Learned estimates of DFT results for possibly hypothetical materials.

crystal, space group, system, theory, remark, result
ScNiGa₂ on ZnO (10-10), -, -, ML-r²SCAN with HSE06 band edges, this method failed a lab check, Schottky barrier to the conduction band -0.4 eV
Hf3Rh5, Pbam, -, ML-r²SCAN, -, intraband plasma frequency 2.9 eV
Fr2EuBr4, I4/mmm, (105) surface, ML-r²SCAN+rVV10, -, ionisation energy 2.8 eV
amorphous Ge58Si19Zr13Sb10 oxide, -, -, ML-r²SCAN with HSE06's shift, a learned potential made the glass; this method failed a lab check, predicted Tauc bandgap Eg 5.0 eV
monoclinic Al₄P₆S₁₈, "C2, No. 5", F_S defect, ML-HSE06, further charges may be stable, charge-state transition level (-/0) referenced to the VBM 1.5 eV
InAs₁₋ₓPₓ (x = 0.25)–AlAs₁₋ₓSbₓ (x = 0.75) heterointerface on InP(001), -, -, ML-HSE06+SOC, this method failed a lab check, valence band offset of InAs₀.₇₅P₀.₂₅ with respect to AlAs₀.₂₅Sb₀.₇₅ -0.2 eV
tetragonal HfBa₄P₄ (113), "P-4m2, No. 115", from the bulk band edges, ML-r²SCAN+rVV10, -, ionisation energy 2.9 eV
cubic ordered Hf₀.₂₅Ti₀.₇₅C, "Pm-3m, No. 221", "V_C⁰ defect, C-rich", ML-r²SCAN, -, E_form 0.6 eV